Machine-learning estimates, not calculations

crystal, space group, case, theory, remark, result
SiC, F-43m, "Nb hopping via vacancies, 3C, on Si's site, paired with a vacancy of Si, charge -1", surrogate HSE06, -, migration barrier 4.79 eV
cuprite Cu2O, -, Ge on interstitial sites in the +2 charge state, ML-predicted r2SCAN, -, migration barrier 0.69 eV
rutile GeO2, P42/mnm, interstitial Cr adjacent to substitutional Li on the Ge site, ML-estimated HSE06, -, pair binding energy for a Fermi level at mid-gap 4.04 eV
orthorhombic Si2N2O, -, N_Si-V_O pair, ML-predicted HSE06, shallow levels aren't counted, E(0/-1) − E_VBM 3.22 eV
zinc-blende GaSb, -, 1NN complex of an extra O atom between lattice sites with Ge on the Ga sublattice, ML-estimated HSE06, -, energy gain upon Ge_Ga(+1) + O_i(0) → Ge_Ga–O_i(+1) 0.08 eV
InGaZnO4, P2/m, "Sn substituting for In next to one Ag atom in place of a host In atom, an ordered alloy", surrogate HSE06, -, binding energy (positive if they attract) (Ag_In(-1) + Sn_In(+1) → Ag_In–Sn_In(0)) 0.49 eV
ferroelectric orthorhombic HfO2, -, one Zr atom in place of a host Hf atom paired with one Li atom in an interstitial position at nearest-neighbour distance, ML-predicted HSE06, -, binding energy (positive if they attract) (Zr_Hf(-1) + Li_i(-1) → Zr_Hf–Li_i(-2)) 0.27 eV
"zircon, ZrSiO4", -, Be(i) [+2], estimated HSE06, -, hopping barrier for long-range diffusion 0.42 eV
α-quartz SiO2, -, Re on Si's site next to interstitial O, estimated HSE06, shallow levels aren't counted, transition level for 0/-1 relative to the VBM 4.33 eV
ZrO2, -, "Fe atom at an interstitial site in charge state +3, tetragonal", ML-r2SCAN, -, rate-limiting migration barrier 2.33 eV
Y2O3, Ia-3, "Ge migration by the interstitial mechanism, bixbyite, charge +2", estimated HSE06, -, migration enthalpy 1.56 eV
HfZrO4, Pc, "nearest-neighbour pair of In on the Zr sublattice and Zn substituting for Hf, an ordered alloy", ML-predicted HSE06, -, binding energy (positive if they attract) (Fermi level at mid-gap) -0.16 eV
wurtzite GaN, P63mc, Sc_Ga-K_i pair, ML-estimated HSE06, -, binding energy for all-neutral constituents 0.15 eV
zinc-blende ZnSe, -, "nearest-neighbor pair of a N_i interstitial and an extra, interstitial H atom", ML-HSE06, -, binding energy (positive if they attract) (Fermi level at the valence band's top) 0.29 eV
hexagonal La2O3, -, interstitial O atom directly beside one Ca atom in place of a host La atom, ML-predicted HSE06, shallow levels aren't counted, position of the +1/-1 level above the VBM 1.04 eV
rutile SnO2, P42/mnm, Ti_Sn-Ti_Sn complex, ML-HSE06, -, binding energy (positive if they attract) (between neutral defects) 0.14 eV
diamond-cubic Ge, Fd-3m, Ti on the Ge site paired with a F_i interstitial, ML-HSE06, shallow levels aren't counted, thermodynamic +1/-1 level above the valence band 0.19 eV
beta-Ga2O3, C2/m, La_Ga substitutional defect directly beside a single Sn atom replacing Ga, ML-predicted HSE06, -, binding energy for E_F pinned at the conduction band's bottom -0.02 eV
"hafnon, HfSiO4", -, F on O's site next to Mo on Si's site, estimated HSE06, shallow levels aren't counted, ε(-1/-2) referenced to the valence band edge 6.02 eV
zinc-blende InP, F-43m, As-on-In substitution directly beside one Cl atom in an interstitial position, estimated HSE06, -, defect-pair binding energy for As_In(0) + Cl_i(-1) → As_In–Cl_i(-1) 0.76 eV
Ti, P63/mmc, "N migration by the vacancy mechanism, hcp, on Ti's site, paired with a vacancy of Ti", ML-r2SCAN, -, diffusion barrier 1.26 eV
zinc-blende SiGe, F-43m, "C at an interstitial site immediately neighbouring the Pt-on-Ge substitution, an ordered alloy", ML-estimated HSE06, -, binding energy of the complex formed via Pt_Ge(0) + C_i(0) → Pt_Ge–C_i(0) 1.28 eV
θ-Al2O3, -, +2 state of diffusing Ru interstitials, estimated r2SCAN, -, kinetic barrier to long-range diffusion 1.25 eV
zinc-blende gallium arsenide, -, "interstitial vanadium diffusion, q = 0", surrogate DFT (r2SCAN), -, migration barrier 1.14 eV